Values estimated by a neural network for materials that may not exist (not calculations):

- Be2ZnMoO6 (100) (space group P2_1/c): ML-DFT (r2SCAN) γ_surf 0.8 J/m^2
- K2LiIrH6 (space group Fm-3m): ML-DFT (r2SCAN) hole effective mass m_p* 20 m0